Values estimated by a neural network for real and hypothetical materials

ML-r2SCAN with HSE06 band edges gives O replacing S (O_S) in tetragonal ordered CuSn₀.₅Ge₀.₅S₂ in I-42m, No. 121 (remark: further charges may be stable) a transition level above valence band (0/-1) of 1.25 eV.

ML-r2SCAN+U predicts that hexagonal copper iron rhodium oxide CuFeRh₂O₅ in P6₃/mmc, No. 194 has a bulk modulus of 196 GPa.

ML-r2SCAN+rVV10 gives V (110) on berlinite-type AlPO₄ (10−12) (remark: this method failed a lab check) a work of separation of 1.77 J/m².

ML-r2SCAN+rVV10 predicts that monoclinic lithium silver lead bromide Li₂Ag₄PbBr₈ in C2/m, No. 12 has a hole mass of 1.04 m_e.